ML estimates for real and hypothetical materials (not first-principles results)

CsTaO$_{3}$ [Fd$\bar{3}$m, cubic] | ML-r2SCANh | estimated band gap: 4.9 eV
amorphous (B$_{2}$O$_{3}$)$_{0.61}$(Al$_{2}$O$_{3}$)$_{0.3}$(Ta$_{2}$O$_{5}$)$_{0.09}$ | ML-r2SCAN+rVV10 (remark: a learned potential made the glass) | Young's modulus: 57 GPa
NbAuSr₂O₆(12-1) slab [No. 11] | ML-DFT (r2SCAN) | ionization potential: 6.1 eV
film of R3m InSe(0001) on R$\bar{3}$ CaSnF$_{6}$(11$\bar{2}$0) | ML-r2SCAN+rVV10 with HSE06 band edges | valence offset (film less substrate): 5.7 eV
MoSi$_{2}$N$_{4}$ monolayer supported on Co(0001) | ML-r2SCAN+rVV10 | unrelaxed work of separation: 0.5 J/m²
amorphous (Ga$_{2}$O$_{3}$)$_{0.291}$(ZnO)$_{0.507}$(In$_{2}$O$_{3}$)$_{0.201}$ | ML-r2SCAN+rVV10 (remark: a learned potential made the glass) | Young's modulus: 102 GPa
Ti$_{2}$Zn$_{3}$Cu [P4mm, tetragonal] | ML-DFT (r2SCAN) | energy of formation: -0.2 eV per atom
amorphous W$_{73}$Fe$_{27}$ | ML-DFT (r2SCAN) (remark: a learned potential made the glass; the modulus is about 15% above a fully relaxed glass's) | Young's modulus: 206 GPa